Machine-learning estimates, not calculations

ML-r2SCAN+rVV10 gives TmMg(100) deposited on Li(100) a work of separation W_sep of 1.46 J/m^2.
ML-r2SCAN+rVV10 predicts that Co2Al9(011) deposited on 4H SiC(0001)B (remark: this method failed a lab check: work of separation) has a work of separation W_sep of 3.29 J/m^2.
ML-r2SCAN+rVV10 predicts that Pd3S(001) deposited on NbB2(0001) has a work of separation W_sep of 4.2 J/m^2.
ML-r2SCAN+rVV10 gives I4/mmm Pt2Si(100) on P6322 Ni3N(0001) a work of separation W_sep of 3.85 J/m^2.
ML-r2SCAN+rVV10 predicts that C2/m CuAl(001) on Pm-3m LaMg(100) has a work of separation W_sep of 2.73 J/m^2.
ML-r2SCAN+rVV10 gives Nb5Se4(110) deposited on wurtzite CuI(11-20) (remark: this method failed a lab check: work of separation) a work of separation W_sep of 0.42 J/m^2.
ML-r2SCAN+rVV10 gives Be(0001) deposited on C(111) (diamond structure) (remark: this method failed its lab check) a work of separation W_sep of 0.95 J/m^2.
ML-r2SCAN+rVV10 predicts that P-3m1 PdTe2(0001) on P6222 TaGe2(10-11) has a work of separation W_sep of 1.39 J/m^2.
ML-r2SCAN+rVV10 predicts that P-3m1 Tm2O2S(0001) on P63mc ZnS(0001)A has a work of separation W_sep of 1.01 J/m^2.
ML-r2SCAN+rVV10 gives Na2Se(111) deposited on Mg3Sb2(10-11) a work of separation W_sep of 0.66 J/m^2.
ML-r2SCAN+rVV10 predicts that Ima2 Ba2In2O5(100) on Pm-3m SrZrO3(110) has a work of separation W_sep of 2.1 J/m^2.
ML-r2SCAN+rVV10 gives YB12(111) deposited on SrPd5(10-10) a work of separation W_sep of 3.63 J/m^2.
ML-r2SCAN+rVV10 predicts that Rh(100) deposited on RbHoS2(0001) (remark: this method failed a lab check: work of separation) has a work of separation W_sep of 0.44 J/m^2.
ML-r2SCAN+rVV10 gives Ba2Nb5O9(001) deposited on LiH(100) (remark: this method failed a lab check: work of separation) a work of separation W_sep of 1.39 J/m^2.
ML-r2SCAN+rVV10 gives P63/mmc Hf(10-11) on R-3 CaSnO3(0001) (remark: this method failed a lab check: work of separation) a work of separation W_sep of 1.89 J/m^2.
ML-r2SCAN+rVV10 predicts that TiGe2(111) deposited on Be(10-11) has a work of separation W_sep of 2.09 J/m^2.
ML-r2SCAN+rVV10 predicts that MgWO4(110) deposited on cubic CdS(110) has a work of separation W_sep of 0.44 J/m^2.
ML-r2SCAN+rVV10 predicts that Fd-3m LaMg2(110) on P63/mmc Ru(10-10) has a work of separation W_sep of 3.81 J/m^2.
ML-r2SCAN+rVV10 gives Y3TaO7(100) deposited on CuGaS2(110) a work of separation W_sep of 0.95 J/m^2.
ML-r2SCAN+rVV10 gives ZnSe(110) deposited on K3P(10-10) a work of separation W_sep of 0.38 J/m^2.
ML-r2SCAN+rVV10 predicts that I41md TaP(001) on Fd-3m ZnAl2S4(100) (remark: this method failed a lab check: work of separation) has a work of separation W_sep of 2.46 J/m^2.
ML-r2SCAN+rVV10 predicts that Pnnm CrB4(101) on Fm-3m CeO2(110) (remark: this method failed a lab check: work of separation) has a work of separation W_sep of 1.61 J/m^2.
ML-r2SCAN+rVV10 predicts that TaS2(0001) deposited on Rb2O(100) (remark: this method failed a lab check: work of separation) has a work of separation W_sep of 0.71 J/m^2.
ML-r2SCAN+rVV10 predicts that CaCN2(01-12) deposited on trigonal SiO2(10-10) has a work of separation W_sep of 2.26 J/m^2.
ML-r2SCAN+rVV10 predicts that NiSi(001) deposited on Fe3C(010) has a work of separation W_sep of 3.86 J/m^2.
ML-r2SCAN+rVV10 gives TiAl3(001) deposited on Sr2NBr(10-11) (remark: this method failed a lab check: work of separation) a work of separation W_sep of 0.72 J/m^2.
ML-r2SCAN+rVV10 predicts that TiGe2(010) deposited on Sb2Te(0001) has a work of separation W_sep of 0.75 J/m^2.
ML-r2SCAN+rVV10 predicts that Im-3m W(100) on I4/mmm WSi2(001) has a work of separation W_sep of 6.15 J/m^2.
ML-r2SCAN+rVV10 gives Pnma SrNbO3(010) on Pnma LaAsTe(001) (remark: this method failed a lab check: work of separation) a work of separation W_sep of 1.46 J/m^2.
ML-r2SCAN+rVV10 predicts that Cmce Ga(100) on Pm-3m YbIn(111) has a work of separation W_sep of 1.79 J/m^2.
ML-r2SCAN+rVV10 gives HfC(100) deposited on Ta2Si(211) a work of separation W_sep of 2.81 J/m^2.
ML-r2SCAN+rVV10 gives Tl(0001) deposited on W2B(101) (CuAl2 structure) (remark: this method has passed no lab check, and failed one on pairs that react) a work of separation W_sep of 2.03 J/m^2.